A fitted model's guesses for materials that may not exist

ML-r²SCAN+rVV10 with HSE06 band edges predicts that an antimony-for-tin substitution in La3CuSnSe7 (P6_3, #173) (at the defect's most favorable μ limit) (remark: further charges may be stable) has a formation energy with the Fermi level at midgap of 0.57 eV.

ML-r²SCAN+rVV10 with HSE06 band edges gives Pb on As's site in AsOCl (P1) (in the growth that favours it most) (remark: further charges may be stable) a formation energy with the Fermi level at midgap of 0.99 eV.

an ML model of the study of a defect (r²SCAN, against HSE06's band edges) gives the oxygen self-interstitial in CuSO4 (P-1, #2) (remark: further charges may be stable) a formation energy of the defect with the Fermi level at mid-gap, under growth conditions that favour it of 2.75 eV.

ML-r²SCAN with HSE06 band edges gives interstitial N in Ga3Al2N5 (P21) (in the growth that favours it most) (remark: further charges may be stable) a formation energy with the Fermi level at midgap of 5.45 eV.

an ML model of the study of a defect (r²SCAN, against HSE06's band edges, with one trapped carrier's self-interaction removed) predicts that In on Cd's site in CsAcCdO3 (Cmcm) (remark: further charges may be stable) has a formation energy of the defect with the Fermi level at mid-gap, under growth conditions that favour it of -0.31 eV.

ML-r²SCAN with HSE06 band edges predicts that a manganese-for-gallium substitution in GaN (F-43m, #216) (at the defect's most favorable μ limit) (remark: further charges may be stable) has a formation energy with the Fermi level at midgap of 1.24 eV.

an ML model of the study of a defect (r²SCAN, against HSE06's band edges, with one trapped carrier's self-interaction removed) gives a beryllium-for-aluminum substitution in InAlN2 (Pmc2_1, #26) (remark: further charges may be stable) a formation energy of the defect with the Fermi level at mid-gap, under growth conditions that favour it of 1.86 eV.

an ML model of the study of a defect (r²SCAN, against HSE06's band edges) gives a cadmium-for-silver substitution in Ag3Cu3P2S8 (P1, #1) (remark: further charges may be stable) a formation energy of the defect with the Fermi level at mid-gap, under growth conditions that favour it of 0.98 eV.

an ML model of the study of a defect (r²SCAN+rVV10, against HSE06's band edges) gives a bromine interstitial in HgCdSe2 (P-4m2, #115) (remark: further charges may be stable) a formation energy of the defect with the Fermi level at mid-gap, under growth conditions that favour it of 1.46 eV.

ML-r²SCAN with HSE06 band edges gives F on O's site in Li4Ta3NbO12 (R3) (in the growth that favours it most) (remark: further charges may be stable) a formation energy with the Fermi level at midgap of -0.79 eV.

ML-r²SCAN with HSE06 band edges gives an aluminum-for-beryllium substitution in Be8Se7S (F-43m, #216) (at the defect's most favorable μ limit) (remark: further charges may be stable) a formation energy with the Fermi level at midgap of 0.18 eV.

ML-r²SCAN with HSE06 band edges predicts that N on O's site in Bi2WO6 (Pca21) (in the growth that favours it most) (remark: further charges may be stable) has a formation energy with the Fermi level at midgap of 2.77 eV.

ML-r²SCAN with HSE06 band edges predicts that a fluorine-for-oxygen substitution in In3GaO6 (R-3, #148) (at the defect's most favorable μ limit) (remark: further charges may be stable) has a formation energy with the Fermi level at midgap of -1.44 eV.

ML-r²SCAN with HSE06 band edges gives a cadmium-for-sodium substitution in NaPbB5O9 (P2_1/c, #14) (at the defect's most favorable μ limit) (remark: further charges may be stable) a formation energy with the Fermi level at midgap of 0.62 eV.

ML-r²SCAN with HSE06 band edges predicts that a magnesium-for-gallium substitution in GaAl3N4 (Pm, #6) (at the defect's most favorable μ limit) (remark: further charges may be stable) has a formation energy with the Fermi level at midgap of 0.54 eV.

ML-r²SCAN with HSE06 band edges predicts that a chlorine-for-oxygen substitution in GaAl3O6 (R-3, #148) (at the defect's most favorable μ limit) (remark: further charges may be stable) has a formation energy with the Fermi level at midgap of 3.40 eV.

ML-r²SCAN with HSE06 band edges gives a vacant mercury site in La3HgAlS7 (P6_3, #173) (at the defect's most favorable μ limit) (remark: further charges may be stable) a formation energy with the Fermi level at midgap of 0.70 eV.

ML-r²SCAN+rVV10 with HSE06 band edges predicts that a phosphorus-for-sulfur substitution in GeS (Pnma, #62) (at the defect's most favorable μ limit) (remark: further charges may be stable) has a formation energy with the Fermi level at midgap of 0.48 eV.

an ML model of the study of a defect (r²SCAN+rVV10, against HSE06's band edges) predicts that a chromium interstitial in Ga2BiP (I-42d, #122) (remark: further charges may be stable) has a formation energy of the defect with the Fermi level at mid-gap, under growth conditions that favour it of 2.02 eV.

ML-r²SCAN with HSE06 band edges predicts that interstitial Cu in TmAgSe2 (P212121) (in the growth that favours it most) (remark: further charges may be stable) has a formation energy with the Fermi level at midgap of 1.02 eV.

ML-r²SCAN+rVV10 with HSE06 band edges predicts that a gallium antisite on the antimony site in Ba3GaSb3 (Cmce, #64) (at the defect's most favorable μ limit) (remark: further charges may be stable) has a formation energy with the Fermi level at midgap of 1.54 eV.

ML-r²SCAN with HSE06 band edges predicts that a chlorine-for-oxygen substitution in MgAl2SnO6 (R3, #146) (at the defect's most favorable μ limit) (remark: further charges may be stable) has a formation energy with the Fermi level at midgap of 2.55 eV.

ML-r²SCAN+rVV10 with HSE06 band edges predicts that a vacant manganese site in MnGaSbSe (R3m, #160) (at the defect's most favorable μ limit) (remark: further charges may be stable) has a formation energy with the Fermi level at midgap of 0.42 eV.

ML-r²SCAN with HSE06 band edges gives a vacant germanium site in GeSn7O16 (Immm, #71) (at the defect's most favorable μ limit) (remark: further charges may be stable) a formation energy with the Fermi level at midgap of 8.45 eV.

ML-r²SCAN with HSE06 band edges gives In on Na's site in NaBeInS3 (Cm) (in the growth that favours it most) (remark: further charges may be stable) a formation energy with the Fermi level at midgap of 0.59 eV.

ML-r²SCAN with HSE06 band edges predicts that a samarium-for-lanthanum substitution in LaZnPO (P4/nmm, #129) (at the defect's most favorable μ limit) (remark: further charges may be stable) has a formation energy with the Fermi level at midgap of 0.06 eV.

ML-r²SCAN with HSE06 band edges gives a hydrogen interstitial in Cu2MgSiSe3S (Cm, #8) (at the defect's most favorable μ limit) (remark: further charges may be stable) a formation energy with the Fermi level at midgap of 1.80 eV.

ML-r²SCAN with HSE06 band edges gives the tantalum self-interstitial in LaTaO4 (C2/c, #15) (at the defect's most favorable μ limit) (remark: further charges may be stable) a formation energy with the Fermi level at midgap of 0.79 eV.

an ML model of the study of a defect (r²SCAN+rVV10, against HSE06's band edges, with one trapped carrier's self-interaction removed) gives an aluminum-for-beryllium substitution in BeS (P6_3mc, #186) (remark: further charges may be stable) a formation energy of the defect with the Fermi level at mid-gap, under growth conditions that favour it of 0.21 eV.

ML-r²SCAN with HSE06 band edges gives a nitrogen-for-antimony substitution in Mg2LaSbO6 (R-3, #148) (at the defect's most favorable μ limit) (remark: further charges may be stable) a formation energy with the Fermi level at midgap of 6.33 eV.

ML-r²SCAN+rVV10 with HSE06 band edges predicts that an erbium-for-holmium substitution in CsHoZnTe3 (Cmcm, #63) (at the defect's most favorable μ limit) (remark: further charges may be stable) has a formation energy with the Fermi level at midgap of -0.06 eV.

an ML model of the study of a defect (r²SCAN+rVV10, against HSE06's band edges) gives a hydrogen interstitial in Ag2Ga2TeO3 (C2, #5) (remark: further charges may be stable) a formation energy of the defect with the Fermi level at mid-gap, under growth conditions that favour it of 0.68 eV.